Neural-network predictions for known or invented materials (not calculations).

Cr₂O₃ (101̄1)/AlAs (111)A stack, lattice match 3 / ML-r2SCAN+rVV10 with HSE06 band edges / valence band offset E_v(Cr₂O₃) − E_v(AlAs): -2.11 eV
I4/mmm BaO2(001) on P4mm BaTiO3(110) / ML-r2SCAN+rVV10 with HSE06 band edges / valence band offset E_v(BaO₂) − E_v(BaTiO₃): 0.89 eV
TmN (100)/4H SiC (112̄0) stack / ML-r2SCAN+rVV10 with HSE06 band edges (remark: 4f levels left out) / valence band offset E_v(TmN) − E_v(SiC): 0.02 eV
B (101̄1)/Tl₂O (0001) stack / ML-r2SCAN+rVV10 with HSE06 band edges / valence band offset E_v(B) − E_v(Tl₂O): 0.60 eV
Te (101̄0)/CuGaSe₂ (101) stack / ML-r2SCAN+rVV10 with HSE06 band edges / valence band offset E_v(Te) − E_v(CuGaSe₂): 0.52 eV
cubic ZrO₂ (110)/Ca₃BiN (110) stack / ML-r2SCAN+rVV10 with HSE06 band edges / valence band offset E_v(ZrO₂) − E_v(Ca₃BiN): -4.51 eV
P42/ncm AuBr(001) on I-4 BPO4(100) / ML-r2SCAN+rVV10 with HSE06 band edges / valence band offset E_v(AuBr) − E_v(BPO₄): 6.01 eV
CaCrO₄ (100)/SiGe (110) stack / ML-r2SCAN+rVV10 with HSE06 band edges / valence band offset E_v(CaCrO₄) − E_v(SiGe): -3.41 eV
F-43m BeTe(100) on P42/mnm MgF2(110) / ML-r2SCAN+rVV10 with HSE06 band edges / valence band offset E_v(BeTe) − E_v(MgF₂): 6.78 eV
NaBr (100)/Si (111) stack, lattice match 2 / ML-r2SCAN+rVV10 with HSE06 band edges / valence band offset E_v(NaBr) − E_v(Si): -3.30 eV
Fm-3m NaCl(100) on P41212 MgAs4(100) / ML-r2SCAN+rVV10 with HSE06 band edges / valence band offset E_v(NaCl) − E_v(MgAs₄): -3.53 eV
Sc₂O₂S (0001)/LiCl (100) stack / ML-r2SCAN+rVV10 with HSE06 band edges / valence band offset E_v(Sc₂O₂S) − E_v(LiCl): 1.75 eV